# Machine-learning estimates for possibly hypothetical materials (not calculations)

ML-r2SCAN+U run on Mn4O15Pb7 (space group Pc) finished: compression modulus = 62 GPa